Machine-learning estimates for known or invented materials (not calculations):

Formula, Symmetry, Case, Functional, Remark, Result
Tl3NbO4, Pmn21, Cl on O's site, "an ML model of the study of a defect (r²SCAN, against HSE06's band edges)", further charges may be stable, "defect's formation energy in mid-gap, under the growth that favours it 1.2 eV"
Sr15Zr3AlN15, P1, "Zr vacancy, in the growth that favours it most", ML-r²SCAN with HSE06 band edges, further charges may be stable, formation energy with Fermi level in mid gap 3.3 eV
calcium zirconium sulfide, Pnma, "point defect La_Ca, in the growth that favours it most", ML-r²SCAN with HSE06 band edges, further charges may be stable, formation energy with Fermi level in mid gap -0.9 eV
SiTe2, I-42d, Cr on Si's site, "an ML model of the study of a defect (r²SCAN, against HSE06's band edges)", further charges may be stable, "defect's formation energy in mid-gap, under the growth that favours it 1.1 eV"
Sm2SiO5, P21/c, "point defect V_O, in the growth that favours it most", ML-r²SCAN with HSE06 band edges, further charges may be stable, formation energy with Fermi level in mid gap 0.1 eV
BaLi4P2, R-3m, "point defect Li_i, in the growth that favours it most", ML-r²SCAN with HSE06 band edges, further charges may be stable, formation energy with Fermi level in mid gap 0.0 eV
RhIn15Se16S8, P1, "point defect Bi_S, in the growth that favours it most", ML-r²SCAN+rVV10 with HSE06 band edges, further charges may be stable, formation energy with Fermi level in mid gap 1.5 eV
Sr3SiO, Pnma, "Cl on O's site, in the growth that favours it most", ML-r²SCAN+rVV10 with HSE06 band edges, further charges may be stable, formation energy with Fermi level in mid gap 1.5 eV
RuZrO3, Pnma, interstitial Mg, "an ML model of the study of a defect (r²SCAN, against HSE06's band edges)", further charges may be stable, "defect's formation energy in mid-gap, under the growth that favours it 5.2 eV"
barium telluride, Fm-3m, "point defect I_Te, in the growth that favours it most", ML-r²SCAN+rVV10 with HSE06 band edges, further charges may be stable, formation energy with Fermi level in mid gap -1.1 eV
BeZn3Se4, P-43m, point defect Ga_Zn, "an ML model of the study of a defect (r²SCAN, against HSE06's band edges)", further charges may be stable, "defect's formation energy in mid-gap, under the growth that favours it 0.2 eV"
BaSr4Au2O8, I4/mmm, "K on Ba's site, in the growth that favours it most", ML-r²SCAN with HSE06 band edges, further charges may be stable, formation energy with Fermi level in mid gap 0.0 eV